Estimates, from a fitted model

# ML-estimated thermal conductivity [W/(m K)]
Lu7RbSe11 = 1.7
Tm15La2RbS24 = 1.4
ordered K0.5Rb0.5H = 2.5
potassium thiogallate = 2.8
Zr1.12Cd0.392Hg0.588Sb0.9 = 8
Nb2CaLi2O7 (space group Cmcm) = 1.8
BiNaSO = 1.2
BiOsS = 6.3
ordered Si0.5Sn0.5O2 = 20
YLi3F6 = 2.7
Sr4CsAs3 = 1.1
Ti2LaAgO6 = 1.5
Co4DyLa3O10 = 2.0
In2Si = 34
Rb2GeAs2S6 = 0.9
Ba4Ce3Si5 = 1.3
Cu3NbS2.41Se1.59 = 2.8
Mg2C0.42Si0.58 = 5.3
Cu3NbS2.7Se1.3 = 2.9
Mg2Ge0.59Si0.41 = 4.0
NMg0.99Zn0.01Bi = 15
Zn3Ca2F10 = 3.1
As2InMg3Sb5 = 1.7
Ba2H3I7 = 0.73
SmBa3SF7 = 1.4
Ba4SiP4 = 1.1
FeHoB5O10 = 4.4
HfTaN3 = 6.9
PdSiTe3 = 1.8
Zr0.86Y0.14O1.926 = 2.2
RbTlTe2 = 0.54
Ir5BaO11 = 5.7